ML-r²SCAN predicts that Nd$_2$PdPb (P2$_1$/c, monoclinic) has a plasma frequency of 1.66 eV.
ML-r²SCAN with HSE06 band edges predicts that silicon replacing arsenic in Ti$_2$Ir$_2$BiAs (Pm, monoclinic) (growth conditions most conducive to defect formation) (remark: further charges may be stable) has a formation energy with Fermi level in mid gap of -0.17 eV.
ML-r²SCAN gives a-W$_{0.41}$Si$_{0.49}$O$_{0.1}$ (2.358 g/cc) (remark: a learned potential made the glass) a static dielectric constant of 17.1.
ML-r²SCAN+U+rVV10 predicts that TiBrCl$_2$ (P$\bar{1}$, triclinic) has a shear modulus of 10.3 GPa.
ML-HSE06+SOC predicts that Zn0.4375Mg0.5625Te/Hg0.3125Mg0.6875Se0.1875Te0.8125 on Zn0.4375Mg0.5625Te(110) (remark: this method failed a lab check) has a hole barrier from the first layer into the second of -0.08 eV.
ML-r²SCAN+rVV10 on a learned potential's paths gives silver diffusion via vacancies in AgGaSe$_2$ (I$\bar{4}$2d, tetragonal) (ion charge: 1, path: the easiest) a migration barrier of 0.46 eV.
ML-r²SCAN+U predicts that Cs$_3$PuO$_4$(OH)$_2$·H$_2$O (P2$_1$/c, monoclinic) has a shear modulus of 10.1 GPa.
ML-r²SCAN with HSE06 band edges gives selenium replacing oxygen in β-BeO (remark: further charges may be stable) a transition level above valence band (+1/0) of 1.87 eV.
ML-HSE06+SOC predicts that the In$_{0.125}$Al$_{0.875}$As/Ge heterojunction, pseudomorphic on GaAs(001) (remark: this method failed a lab check) has a hole barrier from the first layer into the second of -1.06 eV.
ML-r²SCAN predicts that Fe on H-terminated diamond(110) has an interface energy of 3.44 J/m².
ML-r²SCAN predicts that AcAl$_{10}$Te$_{16}$ (R32, rhombohedral) has a static dielectric constant of 9.8.
ML-r²SCAN gives Mg$_3$CrN$_4$ (I$\bar{4}$3m, cubic) a shear modulus of 122 GPa.
ML-r²SCAN and HSE06 predicts that Eu(CrO$_4$)(OH) (P2$_1$/c, monoclinic) has a static dielectric constant of 10.6.
ML-r²SCAN+rVV10 predicts that the (0001) surface of AsSiSe3 (P-31m) has a surface energy of 0.14 J/m2.
ML-r²SCAN predicts that a film of IrGe on GaP(100) has an interface energy of 0.95 J/m².
ML-r²SCAN with HSE06 band edges gives a film of NbRh$_3$ on AlAs(110) (remark: this method failed a lab check) an electron barrier of 0.84 eV.
ML-r²SCAN predicts that HfLa$_{15}$Pb$_4$ (P4/mmm, tetragonal) has a resistivity at 300 K of 152 μΩ cm.
ML-r²SCAN gives amorphous gallium yttrium oxynitride (Y/(Ga+Y) = 0.46, N/(N+O) = 0.39) (remark: a learned potential made the glass) a formation energy of -2.16 eV/atom.
ML-r²SCAN predicts that AcRh$_6$Sn$_4$ (P$\bar{6}$m2, hexagonal) has an estimated band gap of 0.00 eV.
ML-r²SCAN gives the (101) surface of Co4Si5 (P4/mmm) a surface energy of 1.73 J/m2.
ML-r²SCAN gives a neutral titanium monovacancy in Ti$_4$C$_3$N (R$\bar{3}$m, rhombohedral) (Ti-rich conditions) a formation energy of 6.52 eV.
ML-r²SCAN with HSE06's shift gives amorphous silicon lutetium oxynitride (Lu/(Si+Lu) = 0.23, N/(N+O) = 0.06) (remark: a learned potential made the glass; this method failed a lab check) an estimated Tauc gap of 6.02 eV.
ML-r²SCAN with HSE06 band edges gives an oxygen interstitial in BaAl$_2$Si$_5$O$_{14}$ (P$\bar{3}$m1, trigonal) (growth conditions most conducive to defect formation) (remark: further charges may be stable) a formation energy with Fermi level in mid gap of 2.65 eV.
ML-r²SCAN predicts that Sr$_2$NiWO$_6$ (Fm$\bar{3}$m, cubic) has a shear modulus of 78 GPa.
ML-r²SCAN+rVV10 predicts that In$_7$GaBi$_4$ (C2/m, monoclinic) has a shear modulus of 9.6 GPa.
ML-r²SCAN predicts that Ru in Mo at 600 K has a free energy of segregation to grain boundaries of -0.95 eV.
ML-r²SCAN+rVV10 predicts that a film of tetragonal AcOCl(001) on stannite-type Ag$_2$ZnSnS$_4$(001) (remark: this method failed a lab check) has a work of separation of 0.45 J/m².
ML-r²SCAN+rVV10 with HSE06 band edges predicts that Bi(0001) on LiGaO2(100) (β-NaFeO2 structure) has an electron barrier of 1.79 eV.
ML-r²SCAN predicts that Y5W3 (P4/mmm) has a bulk modulus of 70 GPa.
ML-r²SCAN with HSE06 band edges gives interstitial O in EuBO3 (P-1) (in the growth that favours it most) (remark: further charges may be stable) a formation energy with Fermi level in mid gap of 2.23 eV.
ML-r²SCAN gives the (112) surface of Ag5AuSe4 (C2/m) a work function of 5.31 eV.
ML-r²SCAN+rVV10 predicts that Ba$_2$AsSe$_5$ (Cm, monoclinic) has a plasma frequency of 2.50 eV.